Properties predicted by machine learning (not first-principles results)

Y (0001)–Ca-terminated CaZrO3 (010) interface | ML-r²SCAN+rVV10 (remark: this method failed a lab check) | work of separation 1.55 J/m²
Ir(001) on Mo2N(100) (anti-anatase structure) | ML-r²SCAN+rVV10 (remark: this method failed a lab check) | work of separation 4.82 J/m²
Ti (0001)–rutile-type TiO2 (100) interface | ML-r²SCAN+rVV10 (remark: this method failed a lab check) | work of separation 3.26 J/m²
Al3Sc (111)–rutile-type GeO2 (100) interface | ML-r²SCAN+rVV10 (remark: this method failed a lab check) | work of separation 2.27 J/m²